Properties predicted by machine learning for materials that may not exist:

ML-r2SCAN gives orthorhombic Cu₂(OH)₃Br (Pnma) a ΔE to next CB (same spin) of 0.01 eV.
ML-r2SCAN gives cubic Zn₂Ge (Fm-3m) (evaluated at temperature T = 300 K) a median vg (heat carriers) of 2.09 km/s.
ML-r2SCAN predicts that rhombohedral Ba₃TiNb₄Al₁₃Pt₁₂ (R3m) has a resistivity–mean free path product along the worst axis of 113 ×10⁻¹⁶ Ω m².
ML-r2SCAN gives Sr5Ca10Ge2B6Sb (I4/mcm) a minimum plasma energy ħω_p of 0.93 eV.
ML-r2SCAN predicts that rhombohedral La₂Ni₁₇ (R-3m) has an ε2 at 633 nm of 23.1.
ML-r2SCAN predicts that ScVB4 (Immm) has an ε″ (interband, 5 eV) of 8.7.
ML-r²SCAN+U gives hexagonal Ba₃Fe₂IrO₉ (P6₃mc) a 13 component of the elastic stiffness tensor in Voigt notation of 71 GPa.
ML-r²SCAN+U predicts that Mg3CdCo2NiSe4O4 (C222) has a widest phononic band gap of 28 cm⁻¹.
ML-r2SCAN gives orthorhombic MnGaIn₃ (Imma) a 13 component of the elastic stiffness tensor in Voigt notation of 36 GPa.
ML-r2SCAN gives orthorhombic Cu₆BAl₆ (Immm) a L* value of 83.1.
ML-r²SCAN with HSE06's shift predicts that glassy titanium strontium aluminum zirconium oxynitride (Sr/(Ti+Sr+Al+Zr) = 0.25, Al/(Ti+Sr+Al+Zr) = 0.17, Zr/(Ti+Sr+Al+Zr) = 0.04, N/(N+O) = 0.22) (remark: a learned potential made the glass; this method failed a lab check) has a refractive index at 633 nm of 2.172.
ML-HSE06 gives Sm on Co's site in Y2Co2Se5 (Cm) (remark: further charges may be stable; 4f levels left out) a donor ionization energy (1+/0) of 0.39 eV.